Formula; Method; Interface energy per unit area [J/m²]
hafnium trialuminide–SiGe(001) interface; ML-r2SCAN; 1.07
RhGa on Si(001); ML-r2SCAN; 0.40
trinickel silicide–cadmium sulfide (000-1) interface; ML-r2SCAN; 1.18
beryllium–InGaAs2(110) interface; ML-r2SCAN; 1.65
trinickel silicide–aluminum phosphide (001) interface; ML-r2SCAN; 1.18
CaGe on InP(110); ML-r2SCAN; -0.23
yttrium antimonide–silicon(001) interface, with Sr segregated at the interface; ML-r2SCAN; 0.79
ScRe2 on Ga2AsP(110); ML-r2SCAN; 0.26
V3Ge–CdZnTe2(001) interface; ML-r2SCAN; 1.13
ruthenium aluminide–cadmium sulfide (10-10) interface; ML-r2SCAN; 0.85
tin–aluminum nitride (000-1) interface; ML-r2SCAN; 1.82
ScNiGa2–aluminum antimonide (001) interface; ML-r2SCAN; 0.68